Surrogate-model predictions

compound	system	method	energy gain upon Mg_Si(-2) + Se_C(+2) → Mg_Si–Se_C(0) [eV]
4H-SiC	Se substituting for C as a nearest neighbour of Mg substituting for Si	ML-HSE06	2.67